These calculated values have been blurred a little, so none is exact.

The entry for Cu on Ga's site next to Si on As's site in zinc-blende GaAs (F-43m) (remark: Cu_Ga–Si_As can rearrange into a lower defect) records the approximate HSE06 hybrid DFT E_b for neutral defects (positive means attraction) as about -0.22 eV.
In this work, the E_b for neutral defects (positive means attraction) for a fluorine-for-nitrogen substitution paired with a cadmium-for-gallium substitution in hexagonal GaN at the approximate HSE06 hybrid DFT level is 3.2 eV.
Density functional theory with approximate HSE06 hybrid DFT puts the E_b for neutral defects (positive means attraction) for an yttrium-for-hafnium substitution paired with a lanthanum-for-hafnium substitution in HfSiO₄ (I4₁/amd) at about 0.08 eV.
With exchange and correlation described by approximate HSE06 hybrid DFT, the E_b for neutral defects (positive means attraction) for a beryllium-for-aluminum substitution paired with a beryllium-for-aluminum substitution in zinc-blende AlAs (F-43m) is about 0.64 eV.
